Approximate values: calculated results with some random noise added.

For F on N's site next to P on N's site in wurtzite GaN (P63mc), the approximate HSE association energy (neutral pair from neutral constituents, > 0 is attractive) is 1.1 eV.
The approximate HSE functional places the association energy (neutral pair from neutral constituents, > 0 is attractive) for the (Si_Y + Hf_Y) complex in cubic Y2O3 at 1.46 eV.
Estimated association energy (neutral pair from neutral constituents, > 0 is attractive) for Na on Cd's site next to a vacancy of Cd in zinc-blende CdTe (F-43m) (approximate HSE): about 1.27 eV.
For reference, the approximate HSE association energy (neutral pair from neutral constituents, > 0 is attractive) for Fe on Ga's site next to interstitial Li in beta-Ga2O3 (C2/m) is 1.44 eV.
In this work, the association energy (neutral pair from neutral constituents, > 0 is attractive) for the (O_i + Al_Ga) complex in monoclinic ZnGaInO4 (P2/m, no. 10, long-range-ordered alloy) at the approximate HSE level is about 0.2 eV.
Applied to interstitial H next to interstitial H in rhombohedral LaAlO3 (R-3c), approximate HSE gives the association energy (neutral pair from neutral constituents, > 0 is attractive) as about 4.10 eV.
As for the (Si_Ge + Ga_Ge) complex in rutile GeO2, the association energy (neutral pair from neutral constituents, > 0 is attractive) with approximate HSE comes out at about 0.33 eV.
The predicted association energy (neutral pair from neutral constituents, > 0 is attractive) for the (N_C + Be_C) complex in cubic C (Fd-3m, no. 227), using approximate HSE, is 5.48 eV.
The predicted association energy (neutral pair from neutral constituents, > 0 is attractive) for the (Mg_Si + Ga_Si) complex in α-quartz SiO2 (P3_221, no. 154) (remark: the host may rearrange around Mg_Si(0)), using approximate HSE, is 2.4 eV.
Within the approximate HSE approximation, the association energy (neutral pair from neutral constituents, > 0 is attractive) for the (S_N + Be_Ga) complex in wurtzite GaN takes the value 4.52 eV.
Turning to the (H_i + Ge_C) complex in cubic C (Fd-3m, no. 227) (remark: Ge_C–H_i(0) is lower with its parts further apart), the approximate HSE association energy (neutral pair from neutral constituents, > 0 is attractive) amounts to -0.6 eV.
For a system consisting of the (Li_i + Mg_Ga) complex in wurtzite GaN, the approximate HSE association energy (neutral pair from neutral constituents, > 0 is attractive) is 3.4 eV.
Next is the (H_i + Si_Ge) complex in quartz-type GeO2, where approximate HSE puts the association energy (neutral pair from neutral constituents, > 0 is attractive) at -0.2 eV.
For the (Ge_Y + Ge_Y) complex in bixbyite Y2O3, we find the approximate HSE association energy (neutral pair from neutral constituents, > 0 is attractive) to be about 2.1 eV.
